{"formula": "orthorhombic Nb7Re5", "sg": "Cmmm, no. 65", "xc": "ML-DFT-r2SCAN", "reflectance at 633 nm [%]": 60.4}
{"formula": "hexagonal MgRhY", "sg": "P-62m, no. 189", "xc": "ML-DFT-r2SCAN", "reflectance at 633 nm [%]": 57.7}